| crystal | symmetry | theory | predicted energy gap [eV] |
|---|---|---|---|
| ZrNbSi$_2$ | Pmc2$_1$ | ML-DFT-PBEsol | 0.00 |
| Cd4Te3I2 | I-4m2 | ML-DFT-r2SCAN | 1.64 |
| K4Hf5(CN2)10 | C2/m | ML-DFT-r2SCAN | 2.26 |
| CaCuZnGa$_2$ | I-4m2 | ML-DFT-r2SCAN | 0.00 |